Values estimated by a neural network for known or invented materials.

When Cu2SiO3 (space group No. 9) is calculated with ML-r2SCAN+rVV10 and r2SCAN, the largest longitudinal d is 13 pC/N.

When MgSb2 (space group No. 96) is calculated with ML-r2SCAN meta-GGA, the largest longitudinal d is 0 pC/N.

We ran ML-r2SCAN meta-GGA on LaMg2H7 (space group P41212) and found that its largest longitudinal d is 0 pC/N.

We ran ML-r2SCAN+U and HSE06 on CuCo3Se4 (space group No. 8) and found that its largest longitudinal d is 3 pC/N.